Compound, Theory, γ_int [J/m²]
ZnO (000-1) contacted by ScAs, ML-r2SCAN meta-GGA, -2.57
AlN (000-1) contacted by YIr, ML-r2SCAN meta-GGA, 1.64
Si (110) contacted by CoZn13, ML-r2SCAN meta-GGA, 0.88
InP (001) contacted by Mo2C, ML-r2SCAN meta-GGA, 1.18
CdS (10-10) contacted by ScNiSi, ML-r2SCAN meta-GGA, -0.40
InGaP2 (001) contacted by Ta3B4, ML-r2SCAN meta-GGA, 1.35
Ni3Ge on F-terminated diamond(110), ML-r2SCAN meta-GGA, -2.99
MoAl5 on diamond(001), ML-r2SCAN meta-GGA, 3.70